| Crystal | Method | Remark | Electron injection barrier [eV] |
|---|---|---|---|
| Al0.9Sn0.1O1.55 in contact with 1L MoTe2 | ML-r²SCAN with hybrid band edges | a learned potential made the glass; this method failed a lab check | 0.7 |
| Si0.9Sm0.1O1.42N0.35 in contact with Si | ML-r²SCAN with hybrid band edges | a learned potential made the glass; this method failed a lab check; 4f levels left out | 2.4 |
| Y0.9Ga0.1O1.5 in contact with GaN | ML-r²SCAN with hybrid band edges | a learned potential made the glass; this method failed a lab check | 1.3 |
| amorphous Ge2Ga2O7 on GaN | ML-r²SCAN with hybrid band edges | a learned potential made the glass; this method failed a lab check | 0.8 |
| Pr0.6Sc0.4O1.5 in contact with GaN | ML-r²SCAN with hybrid band edges | a learned potential made the glass; this method failed a lab check; 4f levels left out | 1.6 |
| Be2La2O5 in contact with 1L WS2 | ML-r²SCAN with hybrid band edges | a learned potential made the glass; this method failed a lab check | 3.5 |
| La2O3 in contact with GaSb | ML-r²SCAN with hybrid band edges | a learned potential made the glass; this method failed a lab check | 2.3 |
| Sc2Ti2O7 in contact with Si3Ge | ML-r²SCAN with hybrid band edges | a learned potential made the glass; this method failed a lab check | 0.8 |
| Sn0.6P0.4O1.46B0.16 in contact with GaN | ML-r²SCAN with hybrid band edges | a learned potential made the glass; this method failed a lab check | 1.9 |
| Ge0.7Nb0.3O2.15 in contact with SiGe3 | ML-r²SCAN with hybrid band edges | a learned potential made the glass; this method failed a lab check | 1.2 |
| amorphous Sc0.6Sr0.4O0.79N0.34 on GaN | ML-r²SCAN with hybrid band edges | a learned potential made the glass; this method failed a lab check | 1.1 |
| Tm0.8Nb0.2O1.7 in contact with 4H-SiC | ML-r²SCAN with hybrid band edges | a learned potential made the glass; this method failed a lab check; 4f levels left out | 0.0 |
| SiO1.71P0.19 in contact with GaAs | ML-r²SCAN with hybrid band edges | a learned potential made the glass; this method failed a lab check | 3.9 |
| Ti0.9Zn0.1O1.9 in contact with 1L MoS2 | ML-r²SCAN with hybrid band edges | a learned potential made the glass; this method failed a lab check | 0.5 |
| Ba0.7B0.3O1.15 in contact with 4H-SiC | ML-r²SCAN with hybrid band edges | a learned potential made the glass; this method failed a lab check | 0.0 |
| Be0.8Y0.2O1.1 in contact with GaN | ML-r²SCAN with hybrid band edges | a learned potential made the glass; this method failed a lab check | 2.4 |
| HfTiO4 in contact with 1L MoS2 | ML-r²SCAN with hybrid band edges | a learned potential made the glass; this method failed a lab check | 1.1 |
| Hf0.8Y0.2O1.9 in contact with Si | ML-r²SCAN with hybrid band edges | a learned potential made the glass; this method failed a lab check | 1.6 |
| Si0.9Al0.1N1.3 in contact with 1L WS2 | ML-r²SCAN with hybrid band edges | a learned potential made the glass; this method failed a lab check | 1.5 |
| Be0.6La0.4O1.2 in contact with 4H-SiC | ML-r²SCAN with hybrid band edges | a learned potential made the glass; this method failed a lab check | 0.9 |
| amorphous Si0.8Dy0.2O1.9 on GaN | ML-r²SCAN with hybrid band edges | a learned potential made the glass; this method failed a lab check; 4f levels left out | 3.5 |
| amorphous Zr0.9Hf0.1O2 on 4H-SiC | ML-r²SCAN with hybrid band edges | a learned potential made the glass; this method failed a lab check | 0.3 |
| Ti0.9Ga0.1O1.95 in contact with 4H-SiC | ML-r²SCAN with hybrid band edges | a learned potential made the glass; this method failed a lab check | -0.3 |
| Ca0.7Ta0.3O1.45 in contact with Ge | ML-r²SCAN with hybrid band edges | a learned potential made the glass; this method failed a lab check | 2.6 |